Learned estimates of DFT results for known or invented materials (not calculations)

We ran ML-DFT-r2SCAN on SnV4Te4S4 (F-43m) and found that its effective hole mass is 4.0 m₀.
We ran ML-DFT-r2SCAN on Sr2ScHS3 (P1) and found that its effective hole mass is 1.44 m₀.
We ran ML-DFT-r2SCAN on HfGdSe3Cl (C2/m) and found that its effective hole mass is 0.71 m₀.
We ran ML-DFT-r2SCAN on ordered Se2Sn0.75Si0.25 (Pm-3m) and found that its effective hole mass is 0.83 m₀.